Values estimated by a neural network for known or invented materials (not first-principles results):

With ML-r²SCAN+rVV10 with HSE06 band edges, we obtain for PbSe(100) [Fm-3m] with a Rh(111) [Fm-3m] overlayer (remark: this method failed a lab check) an n-type Schottky barrier height of -0.16 eV.
With ML-r²SCAN+rVV10 with HSE06 band edges, we obtain for CdZnTe2(112) [P-4m2] [zincblende (110)] with a Ti2InN(0001) [P6_3/mmc] overlayer (remark: this method failed a lab check) an n-type Schottky barrier height of 0.16 eV.
With ML-r²SCAN+rVV10 with HSE06 band edges, we obtain for Ca2ZnN2(001) [I4/mmm] with a Nb2B3(010) [Cmcm] overlayer (remark: this method failed a lab check) an n-type Schottky barrier height of 0.36 eV.
With ML-r²SCAN+rVV10 with HSE06 band edges, we obtain for B(10-11) [R-3m] with an Al(100) [Fm-3m] overlayer (remark: this method failed a lab check) an n-type Schottky barrier height of 1.31 eV.